Properties predicted by machine learning for known or invented materials (not calculations):

Calculations on cubic Al4B12TiV (space group P-43m, cubic) with ML-DFT (r2SCAN) yield a spectral reflectance R(λ) at 450 nm of 41 %.